# A fitted model's guesses for known or invented materials

Gd4O4(GaO3)Cl (P21/c); ML-r2SCAN; electron effective mass 1.08 m0
Fe9Ge (C2); ML-r2SCAN; bare plasma frequency ωpl 4.28 eV